Estimated by a model fitted to DFT

## monoclinic Ni5Ge3 (110)/monoclinic TiS3 (101) stack
ML-estimated r²SCAN+rVV10 results
remark: this method failed a lab check: work of separation
work of separation W_sep: 1.29 J m⁻²

## cubic RbCaF3 (110)/cubic K2S (110) stack
ML-estimated r²SCAN+rVV10 results
work of separation W_sep: 0.5 J m⁻²

## orthorhombic CoGe2 (201)/orthorhombic FeP2 (001) stack
ML-estimated r²SCAN+rVV10 results
remark: this method failed a lab check: work of separation
work of separation W_sep: 2.68 J m⁻²

## tetragonal MoSi2 (110)/orthorhombic NbB (010) stack
ML-estimated r²SCAN+rVV10 results
work of separation W_sep: 4.59 J m⁻²

## cubic K3OI (110)/cubic PbS (111) stack
ML-estimated r²SCAN+rVV10 results
work of separation W_sep: 0.94 J m⁻²

## cubic Na (100)/tetragonal NbP (001) stack
ML-estimated r²SCAN+rVV10 results
work of separation W_sep: 1.29 J m⁻²

## I4/mmm Gd2BiO2(001) on P6/mmm YGa2(10-11)
ML-estimated r²SCAN+rVV10 results
work of separation W_sep: 1.9 J m⁻²

## tetragonal TiAl3 (101)/tetragonal AgGaTe2 (110) stack
ML-estimated r²SCAN+rVV10 results
remark: this method failed a lab check: work of separation
work of separation W_sep: 1.87 J m⁻²